Output of a DFT surrogate for known or invented materials.

formula & space group & functional & optical birefringence (λ → ∞) \\
\hline
KHgBiCl$_6$ & P-31c & ML-r²SCAN shifted to the HSE06 gap+SOC & 0.051 \\
SrZnSiS$_4$ & P3$_1$ & ML-r²SCAN+rVV10 shifted to the HSE06 gap & 0.037 \\
Hf$_7$TeO$_{16}$ & P2$_1$ & ML-r²SCAN+rVV10 shifted to the HSE06 gap & 0.078 \\
TlNiF$_3$ & I4/mcm & ML-r²SCAN shifted to the HSE06 gap & 0.0051 \\